Machine-learning estimates, not calculations

At the surrogate HSE06 level, the nearest-neighbour pair of Sn at a site normally held by Ca and an interstitial Cu atom in fluorite CaF2 (remark: shallow levels aren't counted) shows a transition level above valence band (-1/-2) of 8.74 eV. According to ML-HSE06, the Al_Hf-Mn_Hf complex in monoclinic HfO2 (remark: shallow levels aren't counted) has a -2/-3 ionization level above the VBM of 3.11 eV. According to ML-estimated HSE06, a B_Sn substitution next to Ta in place of one Sn atom in rutile SnO2 (remark: shallow levels aren't counted) has a location of ε(+2/+1) above the valence band edge of 0.2 eV. According to ML-predicted HSE06, one Y atom in place of a host La atom as a nearest neighbour of a single C atom replacing La in hexagonal La2O3 (remark: shallow levels aren't counted) has a transition level above valence band (-3/-5) of 4.37 eV. At the estimated HSE06 level, Ga on Al's site next to W on Al's site in α-Al2O3 (remark: shallow levels aren't counted) shows a ε(+3/+2) above the valence band maximum of 2.46 eV. According to ML-predicted HSE06, the nearest-neighbour configuration of Sb substituting for Zr and a vacancy on the Zr sublattice in monoclinic ZrO2 (remark: shallow levels aren't counted) has a E(+1/0) − E_VBM of 1.69 eV. At the surrogate HSE06 level, O on C's site next to Se on C's site in diamond (remark: shallow levels aren't counted) shows a -1/-2 ionization level above the VBM of 5.18 eV. At the ML-HSE06 level, a nearest-neighbor pair of an extra, interstitial H atom and interstitial Cu in Hf0.5Zr0.5O2 in hafnia's polar orthorhombic form, with Hf and Zr in alternate (001) planes (remark: shallow levels aren't counted) shows a transition level above valence band (0/-2) of 4.89 eV. According to estimated HSE06, a silver atom occupying a gallium site next to phosphorus at an oxygen site in β-Ga2O3 (remark: shallow levels aren't counted) has a transition level above valence band (+5/+3) of 1.47 eV. At the estimated HSE06 level, the Li_Zn-Na_Zn complex in sphalerite ZnSe (remark: shallow levels aren't counted) shows a location of ε(-1/-2) above the valence band edge of 0.34 eV. According to surrogate HSE06, the Cl_S substitutional defect and one Na atom in an interstitial position on neighbouring sites in bulk 2H-MoS2 (remark: shallow levels aren't counted) has a position of the +2/+1 level above the VBM of 0.54 eV. According to ML-estimated HSE06, Si on Ga's site next to Ti on Ga's site in zinc-blende GaP (F-43m) (remark: shallow levels aren't counted) has a ε(+2/+1) above the valence band maximum of 0.62 eV. According to ML-estimated HSE06, the V_Ga defect with K occupying one Ga site as its nearest neighbour in zinc-blende GaAs (remark: shallow levels aren't counted) has a (-2/-3) level measured from the valence band maximum of 0.88 eV. According to ML-predicted HSE06, a complex of Ge occupying one Si site and substitutional Zn on the Si site at nearest-neighbour separation in 4H-SiC (P63mc) (remark: shallow levels aren't counted) has a +1/0 thermodynamic level (from VBM) of 0.02 eV. At the ML-estimated HSE06 level, the Mo_Al-Zr_Al pair in wurtzite AlN (remark: shallow levels aren't counted) shows a transition level above valence band (+3/+2) of 1.32 eV. At the ML-estimated HSE06 level, the nearest-neighbour configuration of substitutional Zr on the In site and Sc substituting for In in cubic In2O3 (remark: shallow levels aren't counted) shows a thermodynamic charge transition level (+2/+1) from the valence band of 0.1 eV.